# Predictions of a model fitted to DFT (not simulated directly)

ML-r2SCAN+rVV10 run on Al3Sc(111) on HfO2(101) (tetragonal zirconia structure) (remark: this method failed a lab check) finished: work of interfacial separation per unit area = 1.17 J m⁻²
ML-r2SCAN+rVV10 run on a-Zn₀.₆₆Ge₀.₂₁W₀.₁₃O₁.₄₇ (remark: a learned potential made the glass) finished: energy of formation from the elements = -1.77 eV atom⁻¹
ML-r2SCAN with HSE06 band edges run on BeGeN2 (I-42d), Mg on Be's site (remark: further charges may be stable) finished: acceptor level (-1/0) above Ev = 4.59 eV
ML-r2SCAN+U run on Al1 Fe2 O4 (P4₁22), 300 K finished: lattice contribution to thermal conductivity in the isotopically pure limit = 17.6 W/m-K
ML-HSE06 hybrid DFT run on W2MoSe6 (P-6m2), Se on Mo's site (remark: further charges may be stable) finished: donor level (0/+1) above Ev = 0.12 eV
ML-r2SCAN with HSE06 band edges run on Ba1 La2 O4 (Fd3̄m), Nd dopant on a La site (Nd_La), under the most favorable growth conditions for the defect (remark: further charges may be stable) finished: formation energy (EF = Eg/2) = 0.07 eV
ML-r2SCAN meta-GGA run on Mg (Im-3m), dilute Ag solute finished: solution enthalpy referenced to the pure solute element = -0.16 eV
ML-r2SCAN meta-GGA run on lithium niobate (LiNbO₃) (R3m) finished: ΔHf = -2.74 eV atom⁻¹